PtHfTeSe6 [P21/m] by ML-r2SCAN+rVV10 -> bulk modulus 32.7 GPa
Mg₃ZnGe₃O₁₀ [P4/nmm] by ML-DFT (PBEsol) -> bulk modulus 124 GPa
InSb₂P₃S₁₂ [I4̄] by ML-r2SCAN+rVV10 -> bulk modulus 23.2 GPa
Sr₇Mg₂ [Cmcm] by ML-r2SCAN meta-GGA -> bulk modulus 13.8 GPa
Zr3Zn7Ni4Ag3Pt15 [F-43m] by ML-r2SCAN meta-GGA -> bulk modulus 193 GPa
La₅Th₅Ga₂S₈ [I4/m] by ML-r2SCAN meta-GGA -> bulk modulus 89 GPa
LiLa7InNi16Ag [P-42m] by ML-r2SCAN meta-GGA -> bulk modulus 93 GPa
Mn5Pd2Au [P4/mmm] by ML-r2SCAN meta-GGA -> bulk modulus 120 GPa
Hf4PS5 [Cm] by ML-r2SCAN meta-GGA -> bulk modulus 78 GPa
Ti₃SnPo₄O₁₆ [C2] by ML-r2SCAN meta-GGA -> bulk modulus 105 GPa
TaInGa3CoRh2 [P-3m1] by ML-r2SCAN meta-GGA -> bulk modulus 156 GPa
SrCuAgSi₂ [I4̄m2] by ML-r2SCAN meta-GGA -> bulk modulus 85 GPa
Mg₃NiFe₂Lu₂Mo₄O₁₆ [P2/m] by ML-r2SCAN+U -> bulk modulus 178 GPa
YInTe₂ [Amm2] by ML-r2SCAN meta-GGA -> bulk modulus 47.8 GPa
TlIn₇Te₄Se₁₆ [I4̄] by ML-r2SCAN+rVV10 -> bulk modulus 24.7 GPa
Pd₂IrTe₆ [P3̄1m] by ML-r2SCAN+rVV10 -> bulk modulus 64 GPa